Estimated by a model fitted to DFT

| Formula | Functional | Remark | Work of separation [J m-2] |
|---|---|---|---|
| P21/m PbTi3O7(001) on Fm-3m Cs2TeCl6(111) | ML-predicted r²SCAN+rVV10 | - | 0.46 |
| BeAl2O4(100)/AlInN2(010) [wurtzite (10-10)] interface | ML-predicted r²SCAN+rVV10 | - | 2.84 |
| Tb(10-10)/YB2(10-11) interface | ML-predicted r²SCAN+rVV10 | - | 2.53 |
| Fm-3m K2Te(110) on R-3m KNdS2(10-14) | ML-predicted r²SCAN+rVV10 | - | 0.35 |
| HfRu(100)/SiO2(110) (I-42d) interface | ML-predicted r²SCAN+rVV10 | this method failed a lab check: work of separation | 2.99 |
| NiTe2(0001)/MgTe(10-10) interface | ML-predicted r²SCAN+rVV10 | this method failed a lab check: work of separation | 0.32 |
| TiRe(110)/Sr3P4(010) interface | ML-predicted r²SCAN+rVV10 | this method failed a lab check: work of separation | 2.47 |
| Hf(0001)/YB2(10−11) (aluminium diboride type) | ML-predicted r²SCAN+rVV10 | this method has passed no lab check, and failed one on pairs that react | 3.05 |
| ZrCoBi(100)/ZnIn2Te4(100) interface | ML-predicted r²SCAN+rVV10 | - | 1.39 |
| ZnRh2O4(100)/MgO(100) interface | ML-predicted r²SCAN+rVV10 | - | 1.5 |
| TaB2(10-11)/ScNiBi(110) interface | ML-predicted r²SCAN+rVV10 | this method failed a lab check: work of separation | 2.28 |
| P6/mmm ZrB2(10-11) on I4/mmm HfH2(101) | ML-predicted r²SCAN+rVV10 | - | 3.15 |
| ThNi2(0001)/β-W(110) interface | ML-predicted r²SCAN+rVV10 | - | 5.19 |
| NiAl(110)/O-terminated PdCoO2(0001) (delafossite type) | ML-predicted r²SCAN+rVV10 | this method has passed no lab check, and failed one on pairs that react | 3.74 |
| Fd-3m MgSc2S4(100) on I4/mmm BaO2(001) | ML-predicted r²SCAN+rVV10 | - | 0.6 |
| V3Si(111)/Ni2In3(0001) interface | ML-predicted r²SCAN+rVV10 | - | 3.09 |
| Ir(001)/N-terminated TaN(11−21) (ε-TaN structure) | ML-predicted r²SCAN+rVV10 | this method has passed no lab check, and failed one on pairs that react | 4.13 |
| BaAg5(0001)/YPt3(111) interface | ML-predicted r²SCAN+rVV10 | - | 2.5 |
| RuAl(110)/TaSi2(0001) interface | ML-predicted r²SCAN+rVV10 | - | 4.85 |
| ZnSe(110)/ZnSiAs2(101) interface | ML-predicted r²SCAN+rVV10 | - | 0.61 |
| NiSi2(110)/Sc3InN(110) interface | ML-predicted r²SCAN+rVV10 | - | 2.2 |
| HoHg(110)/V(110) interface | ML-predicted r²SCAN+rVV10 | - | 3.05 |
| P6422 TaSi2(10-10) on Pa-3 MgSe2(110) | ML-predicted r²SCAN+rVV10 | this method failed a lab check: work of separation | 2.07 |
| HfSi(001)/Na(110) interface | ML-predicted r²SCAN+rVV10 | - | 1.06 |
| P21/m MoTe2(001) on P63/mmc SrAgP(10-10) | ML-predicted r²SCAN+rVV10 | this method failed a lab check: work of separation | 0.46 |
| Ti3AlC2(0001)/CuGaS2(101) interface | ML-predicted r²SCAN+rVV10 | this method failed a lab check: work of separation | 3.22 |
| TiAlN2(110) [rock salt (100)]/ZrC(100) interface | ML-predicted r²SCAN+rVV10 | - | 1.6 |
| Cu(100)/TaON(100) interface | ML-predicted r²SCAN+rVV10 | this method failed a lab check: work of separation | 1.53 |
| Pnnm CuSe2(010) on P6/mmm CoSn(20-21) | ML-predicted r²SCAN+rVV10 | - | 1.41 |
| I4/mmm MoSi2(001) on Fm-3m TbN(100) | ML-predicted r²SCAN+rVV10 | this method failed a lab check: work of separation | 1.86 |
| Ta(110)/B-terminated AlB2(0001) (aluminium diboride type) | ML-predicted r²SCAN+rVV10 | this method has passed no lab check, and failed one on pairs that react | 5.58 |
| AgScO2(0001)/BP(111)B interface | ML-predicted r²SCAN+rVV10 | - | 2.37 |